ML estimates for possibly hypothetical materials

## Rb2Mn(PO4)2 (space group P-3)
ML-HSE06 results
estimated band-gap energy: 3.66 eV

## MgCH2 (space group I-42d)
ML-DD-RSH-CAM results
estimated band-gap energy: 5.55 eV

## SrIn(OH)Se2 (space group R-3m)
ML-HSE06+D3 results
estimated band-gap energy: 1.96 eV

## ZnSiSbP (space group P3m1)
ML-HSE06 results
estimated band-gap energy: 0.51 eV